Surrogate-model predictions for known or invented materials (not calculations):

When triclinic Ga4Hg2TeSeS6 (P-1) is calculated with ML-DD-RSH-CAM with spin-orbit coupling, the predicted bandgap energy is 2.49 eV.

When monoclinic VTcSe4 (Cm) is calculated with ML-r²SCAN, the resistivity ρ at 300 K is 100 micro-ohm cm.

When SrGeO3/SrSnO3 grown on LaAl0.75Sc0.25O3(001) is calculated with an ML model of a dielectric-dependent hybrid with spin–orbit coupling (remark: this method failed a lab check), the valence-band edge of SrGeO3 above that of SrSnO3 is 0.79 eV.

We ran ML-r2SCAN+rVV10 on CsCl-type PrHg(100)/SiO2(101) [I-42d] (remark: this method failed a lab check) and found that its interfacial work of separation is 2.90 J m-2.

When V_{Ni}^× in orthorhombic Y3FNi2 (Pbam) (nickel-rich environment) is calculated with ML-r²SCAN, the E_f is 0.96 eV.

When Al20.5Ti9.9La7.6O62 glass is calculated with ML-r2SCAN+rVV10 (remark: a learned potential made the glass), the mass density is 4.17 g/cm3.

When Co_{Al} in monoclinic Ga2AlTe3 (C2/m) (Δμ at the growth limit of lowest defect ΔHf) is calculated with ML-r2SCAN with HSE06 band edges (remark: further charges may be stable), the formation energy for EF in the middle of the band gap is 1.08 eV.

We ran ML-r2SCAN+rVV10, quasi-harmonic to first order on tetragonal Cu2InVTe4 (I-4) and found that its direction-averaged linear expansion coefficient αL(300 K) computed with the r2SCAN functional is 7.9 ppm/K.

When the (111) surface of YMg2Al6Ag9 (P4/mmm) is calculated with ML-RPBE, the RPBE-calculated hydrogen adsorption energy ΔE_H* is -0.11 eV.

When a neutral Fe vacancy in FeMoO3 (P21/m) (Fe-rich) is calculated with ML-r2SCAN+U, the E_f is 1.76 eV.

When a rhombohedral CsErN2(0001) slab (R-3m) (from the bulk band edges) is calculated with ML-r2SCAN+rVV10 (remark: 4f levels left out), the VBM depth below vacuum is 1.72 eV.

When the BeTe(001)/NbB interface is calculated with ML-r²SCAN, the interfacial energy γ is 1.82 J m-2.

We ran ML-r2SCAN+rVV10 on InGeSeS glass (atomic ratio In:Ge:Se:S = 31:19:6:44) (remark: a learned potential made the glass) and found that its E is 39.5 GPa.

We ran ML-r2SCAN with hybrid band edges on amorphous Si0.5Y0.5O1.5N0.17 on InAs (remark: a learned potential made the glass; this method failed a lab check) and found that its conduction-band edge of Si0.5Y0.5O1.5N0.17 above that of InAs is 3.88 eV.

We ran ML-r²SCAN on rhombohedral La9YGaMo4O24 (R3m) and found that its predicted bandgap energy is 0.37 eV.

We ran ML-r2SCAN and r2SCAN+rVV10 on tetragonal Ra2CoTe2F2 (P-4m2) and found that its static k value is 11.4.